All results below come from a machine-learned surrogate that estimates what the named method would give; none is a calculation or measurement. Some random noise has been added.

For Cu$_{3}$Au (111) bonded to SrO (001) with H at 5.3 atoms per nm² in between (remark: this method failed a lab check: a work of adhesion's change between two substrates), the interfacial work of separation (both surfaces relaxed, impurity retained by the one that binds it more strongly) expected from surrogate r²SCAN+rVV10 is 1.1 J/m2.
The surrogate r²SCAN+rVV10 functional places the relaxed work of separation (cost per unit area of detaching the film, with the impurity on the more favourable face) for Pd (111)/MoC (10$\bar{1}$0) with 1.2e15 atoms/cm² of N between film and substrate (remark: this method has passed no lab check, and failed one on pairs that react) at 1.38 J/m2.
The surrogate r²SCAN+rVV10 prediction for the relaxed work of adhesion of a film of Ta (110) on MgO (001) with Cl at 4.3 atoms per nm² at the interface (remark: this method failed a lab check: a work of adhesion's change between two substrates) is 0.45 J/m2.
Surrogate DFT (r2SCAN) predicts the relaxed work of separation (impurity left on the energetically preferred surface) for a layer of Pt (111) on a substrate of InTaO$_{4}$ ($\bar{1}$11) with B at a coverage of 0.60 ML sandwiched between them (remark: not checked against measurements) to be about 1.3 J/m2.
This section concerns La (111) in contact with PdSi (011) across an interface containing 3.4e14 Mg atoms per square centimetre (remark: not checked against measurements), whose relaxed adhesion energy (work per area to split the interface, minimized over which surface keeps the impurity) in surrogate DFT (r2SCAN) is 2.39 J/m2.
Note that the surrogate DFT (r2SCAN) work of adhesion (energy per area to part the interface into relaxed surfaces, leaving the impurity where the energy is lower) for the Pt (111)/CeO$_{2}$ (111) stack with F at a coverage of 0.85 ML between the layers (remark: not checked against measurements) is 1.40 J/m2.
